Values estimated by a neural network for materials that may not exist (not first-principles results):

When AuCu2La (Cmcm) is calculated with ML-r2SCAN, the lowest plasma frequency is 3.13 eV.
When tetragonal SnF4(001) grown on trirutile MgTa2O6(101), lattice match 2 is calculated with ML-r²SCAN+rVV10, the shortest distance across is 2.01 Å.
We ran ML-r2SCAN on GaTaZr (Fmmm) and found that its reflectance (633 nm) is 51.6 %.
When Na5SbMo2P2O16 (P21/c) is calculated with ML-r2SCAN, the distance to the next valence band is 0.000 eV.
We ran ML-PBEsol on FeHf2 (I4/mmm) and found that its magnetisation is 0.029 T.
When Y3SSe2 (P-3m1) is calculated with ML-r²SCAN+rVV10, the absorption of a small sphere in water (700 to 1350 nm) is 3.91 μm²/μm³.
We ran ML-HSE06 with spin–orbit coupling on AlAs/Al0.9375Ga0.0625P on InP(001) and found that its estimated first layer's gap is 1.69 eV.
We ran ML-r2SCAN on ZnGa3Ni3IrRh16 (P2) and found that its states at Fermi level with spin-orbit coupling is 0.86 per eV per atom.
When Ti2TaAl3Ba3O14 (P321) is calculated with ML-HSE06, the volume is 14.0 Å³/atom.
We ran ML-r2SCAN on Ru10Mn5Ta5Hf12 (Amm2) and found that its colour CIELAB (L*) is 79.1.
We ran ML-r2SCAN on Zn6AuAg5 (Cmmm) and found that its colour CIELAB (L*) is 84.2.
When BiPbFrCl6 (P312) is calculated with ML-r²SCAN+rVV10, the elastic constant (C44) is 5.6 GPa.
We ran ML-r2SCAN on ZrNi3Al2 (P4/mmm) and found that its interband ε2 (0.5 eV) is 63.
When La2SiO4Se (Pbcm) is calculated with ML-r2SCAN, the Young's modulus is 129 GPa.
We ran ML-r2SCAN on CuAgLa4 (P21/m) and found that its volume is 30.1 Å³/atom.
We ran ML-r2SCAN on HfGaLuO5 (P2/m) and found that its gap slope with pressure is 27 meV/GPa.
We ran ML-r2SCAN on Ga2InNi6 (P-62m) and found that its density is 8.96 g/cm³.
We ran ML-r2SCAN on Cs2O2H2SeCl4 (Cmc21) and found that its mean longitudinal polar phonon is 24.4 meV.
We ran ML-r²SCAN+rVV10 on Bi2Au2Ca (Cmcm) and found that its width of hyperbolic range is 0.000 eV.
We ran ML-r²SCAN+rVV10 on As2TeSe2 (C2/m) and found that its widest phonon gap is 9 cm-1.
When IrRbCs2Cl6 (P-1) is calculated with ML-r2SCAN, the r2SCAN gap without the coupling is 2.37 eV.
When Ir2PtGa (Pmn21) is calculated with ML-r2SCAN, the elastic constant (C44) is 92.9 GPa.
We ran ML-r2SCAN on Ga2ZnY2 (C2/m) and found that its elastic constant (C44) is 64.1 GPa.
We ran ML-r²SCAN+U shifted to the HSE06 gap on UNaAt4Cl2 (C2) and found that its estimated onset above band gap is 0.108 eV.